# Surrogate-model predictions for real and hypothetical materials (not simulated directly)

Compound	Symmetry	Theory	Average LO phonon energy [meV]
monoclinic caesium selenite (Cs2SeO3)	P21/c	ML-DFT-r2SCAN	25